Properties predicted by machine learning

With ML-r2SCAN meta-GGA, we obtain for the Re$_{3}$Ta/ZrO$_{2}$ interface, with 7 O/nm² at the interface (remark: a learned potential made the glass) a work of separation W$_{sep}$ without relaxation of 2.99 J/m^2. Calculations on Pm$\bar{3}$m PrMg(110)/Pa$\bar{3}$ MgSe$_{2}$(100) with ML-r2SCAN+rVV10 (remark: this method failed a lab check) yield a work of separation per unit area of 3.08 J/m^2.